Estimated by a model fitted to DFT

estimated r2SCAN+rVV10 gives a LaMg(111)/HfSe2(0001) stack (remark: this method failed a lab check: work of separation) a work of separation of 1.36 J/m². estimated r2SCAN+rVV10 gives F-43m HoNiSb(110) on Fm-3m Rb2Te(110) a work of separation of 0.84 J/m². estimated r2SCAN+rVV10 gives P21/c MoO2(100) on Pbcm PbO(100) (remark: this method failed a lab check: work of separation) a work of separation of 0.45 J/m². estimated r2SCAN+rVV10 gives an Ag(111)/VNi3(112) stack a work of separation of 3.03 J/m². estimated r2SCAN+rVV10 gives a Ni3Si(100)/SrZnO2(001) stack (remark: this method failed a lab check: work of separation) a work of separation of 1.95 J/m². estimated r2SCAN+rVV10 predicts that P4/mmm CoPt(100) on I4/mmm Sr3Ti2O7(001) (remark: this method failed a lab check: work of separation) has a work of separation of 1.82 J/m². estimated r2SCAN+rVV10 predicts that a Co2MnGe(100)/Ir3Si4(100) stack has a work of separation of 4.45 J/m². estimated r2SCAN+rVV10 gives a NiGe(101)/RbLaS2(10-14) stack (remark: this method failed a lab check: work of separation) a work of separation of 0.93 J/m². estimated r2SCAN+rVV10 predicts that a Zr9S2(001)/Mo3Ga(100) stack has a work of separation of 4.6 J/m². estimated r2SCAN+rVV10 predicts that Sb(0001) on BaO-terminated cubic perovskite-type BaTiO3(001) (remark: this method failed a lab check: a work of adhesion's change between two substrates) has a work of separation of 0.38 J/m². estimated r2SCAN+rVV10 predicts that P63/mmc Ti2AlC(0001) on P21/c LaVO4(010) (remark: this method failed a lab check: work of separation) has a work of separation of 2.64 J/m². estimated r2SCAN+rVV10 predicts that a W2B(211)/Ti3InN(100) stack has a work of separation of 4.35 J/m². estimated r2SCAN+rVV10 gives a LaCuOS(102)/KZnF3(110) stack a work of separation of 0.9 J/m². estimated r2SCAN+rVV10 predicts that a VNi3(001)/Ge(100) stack (remark: this method failed a lab check: work of separation) has a work of separation of 2.94 J/m². estimated r2SCAN+rVV10 gives Al(001) on Li3PO4(010) (lithiophosphate structure) (remark: this method failed a lab check: a work of adhesion's change between two substrates) a work of separation of 0.45 J/m². estimated r2SCAN+rVV10 predicts that Y(0001) on Fe2P-type Pd2Si(0001) (remark: this method has passed no lab check, and failed one on pairs that react) has a work of separation of 3.52 J/m².